* SeBr2 (space group P1): ML-r2SCAN+rVV10 mean electron mass 1.2 m_e
* amorphous Y51Si49 oxynitride with 40% N: an ML model of a learned potential density 4.2 g/cm³
* BaMoO4 (space group I41/a): ML-DFT (r2SCAN) static permittivity 10
* Er5S2Br9 (space group P21/c): ML-r2SCAN+rVV10 hole mass 5 m_e